Surrogate-model predictions

polar orthorhombic HfO2, substitutional P on the Hf sublattice beside Ca replacing a Hf atom / estimated HSE06 (remark: shallow levels aren't counted) / transition level above valence band (-1/-3) 4.57 eV
4H-SiC in P63mc, Sb_C substitution beside Ga in place of one Si atom / ML-estimated HSE06 (remark: shallow levels aren't counted) / ε(+2/+1) − E_V 0.13 eV
α-quartz SiO2 in P3221, single Ga atom replacing Si directly beside a single Zn atom replacing Si / surrogate HSE06 (remark: shallow levels aren't counted) / ε(+1/0) referenced to the valence band edge 0.39 eV
zinc-blende GaAs, Ta_i in the +1 charge state / ML-estimated HSE06 / hopping barrier for long-range diffusion 1.66 eV
baddeleyite (ZrO2), In on Zr's site next to Ta on Zr's site / estimated HSE06 / stabilization energy of the pair in In_Zr(-1) + Ta_Zr(0) → In_Zr–Ta_Zr(-1) 0.06 eV
corundum (Al2O3), Li_Al-Te_O pair / surrogate HSE06 (remark: shallow levels aren't counted) / (+2/0) level measured from the valence band maximum 2.15 eV
cubic InP in F-43m, Na replacing an In atom next to Zr substituting for In / ML-HSE06 / binding energy (positive if they attract) (Na_In(-2) + Zr_In(+1) → Na_In–Zr_In(-1)) 0.64 eV
diamond cubic Si in Fd-3m, Li at an interstitial site immediately neighbouring one Co atom in an interstitial position / ML-predicted HSE06 (remark: shallow levels aren't counted) / +2/+1 level, VBM-referenced 0.68 eV
HfZrO4 in Pc, Na on Hf's site next to Ti on Hf's site, an ordered alloy / estimated HSE06 (remark: shallow levels aren't counted) / (-1/-3) level measured from the valence band maximum 1.61 eV
h-BN in P63/mmc, Mg_B-Sn_B pair / surrogate HSE06 / complex binding energy for total charge +2 0.41 eV
wurtzite AlN in P63mc, C at a site normally held by Al and substitutional Ge on the Al site on neighbouring sites / ML-estimated HSE06 (remark: shallow levels aren't counted) / ε(0/-2) referenced to the valence band edge 4.4 eV
HfSiO4 in I41/amd, Mg on Si's site next to a vacancy of Si / ML-estimated HSE06 / binding energy (positive if they attract) (Mg_Si(-2) + v_Si(-1) → Mg_Si–v_Si(-3)) -0.08 eV
α-GaN, Mn at a site normally held by Ga in the first coordination shell of the P_N substitutional defect / ML-HSE06 / charge-conserving binding energy for Mn_Ga(-1) + P_N(0) → Mn_Ga–P_N(-1) 0.12 eV
β-Ga2O3, As on O's site next to Mg on Ga's site / ML-estimated HSE06 (remark: shallow levels aren't counted) / ε(+4/+2) referenced to the valence band edge 1.53 eV
β-Si3N4, Be on Si's site next to Zr on Si's site / ML-HSE06 / pair binding energy for a Fermi level at the conduction band's bottom -1.47 eV
germanium, Mg on Ge's site next to P on Ge's site / ML-estimated HSE06 / binding energy (positive if they attract) (Fermi level at the conduction band's bottom) 1.09 eV